Surrogate-model predictions

estimated r²SCAN+rVV10 gives Pnma TcP3(100) on Fm-3m MgO(100) a work of interfacial separation of 0.56 J/m².